Properties predicted by machine learning for materials that may not exist (not calculations):

Ba6AgAs2 (space group C2/m) / ML-r2SCAN+rVV10 / longitudinal speed of sound: 2.31 km/s
RbLiFe2I8 (space group C2/m) / ML-r2SCAN+U+rVV10 / electron effective mass along c: 17.3 m_e
SrEu8Mg2TiNi4 (space group I4/mmm, #139) / ML-r2SCAN / imaginary permittivity ε″ at 633 nm: 14.4
Na2AgAs (space group Cmme, #67) / ML-r2SCAN+rVV10 shifted to the HSE06 gap / 589 nm birefringence: 1.34
Rb2Te3 (space group Pnma, #62), substitutional fluorine on the tellurium site (F_Te), under the most favorable growth conditions for the defect / ML-r2SCAN+rVV10 with HSE06 band edges (remark: further charges may be stable) / formation energy in the 0 charge state with the Fermi level at the valence band maximum: 1.35 eV
NaMgSb (space group F-43m, #216), for T = 300 K / ML-r2SCAN+rVV10 / κ-weighted median phonon relaxation time: 13.7 ps
BaTeS3 (space group Pnma, #62), substitutional fluorine on the sulfur site (F_S), under the most favorable growth conditions for the defect / ML-r2SCAN+rVV10 with HSE06 band edges (remark: further charges may be stable) / formation energy in the 0 charge state with the Fermi level at the valence band maximum: 1.33 eV
Ru17ZrSe36 (space group P-6m2, #187) / ML-HSE06+D3 / V/N: 18.1 Å^3/atom
Zr2Zn (space group I4/mmm, #139) / ML-r2SCAN / absorption cross section per unit volume of a small sphere in water from 400 to 700 nm: 13.0 μm²/μm³
Y2Ni4AuAs3 (space group P-4m2, #115) / ML-r2SCAN / interband ε2 averaged over 800–2500 nm: 29.4
PdBiSe4 (space group C2/m) / ML-r2SCAN+rVV10 / universal elastic anisotropy index: 4.1
AgLi3 (space group Pm-3m, #221) / ML-r2SCAN / ε″ (interband, 0.5 eV): 34.8